This document contains no calculations or measurements, only machine-learned estimates of what each named method would give. Some random noise has been added.

Modelling the Ru_i defect trapped by the vacancy-dopant cluster Ga2V in Si (Fd-3m) with estimated HSE06, one finds that the attachment energy (one extra neutral interstitial joining a neutral cluster, positive if bound) is about 2.6 eV.
Modelling Si containing an extra Cu atom between lattice sites attached to a vacancy decorated with two Al on adjacent substitutional sites with estimated HSE06, one finds that the sequential binding energy (energy with which the preformed neutral cluster holds one further neutral interstitial) is 2.4 eV.
The relaxed separation work that estimated r2SCAN+rVV10 assigns to TiN(001) deposited over Cl impurities at 7.5e14 cm⁻² on Fe2P-type Pd2Si(11-21) (remark: this method has passed no lab check, and failed one on pairs that react) is 0.49 J/m2.
Modelling the Hf interstitial with As substituting for Si as its nearest neighbour in silicon with estimated HSE06, one finds that the pair stabilization energy (energy saved by combining two neutral defects into a neutral complex) is about 0.4 eV.
For the Os(0001)/HfO2(101) (tetragonal zirconia structure) interface after the addition of N at 13.4 atoms per nm² (remark: this method failed a lab check: a work of adhesion's change between two substrates), estimated r2SCAN+rVV10 gives the relaxed interfacial work of separation as about 0.34 J/m².
Estimated r2SCAN predicts the interfacial work of separation for the interface between TiN(001) and Nb2O5(111) (B-type pentoxide structure) containing 9.9e14 C atoms per square centimetre (remark: not checked against measurements) to be about 0.1 J/m2.
Next is an extra C atom between lattice sites immediately neighbouring a single Sr atom replacing Al in zinc-blende AlAs, where estimated HSE06 puts the pairing energy (isolated neutral defects minus neutral pair, positive if bound) at 1.7 eV.
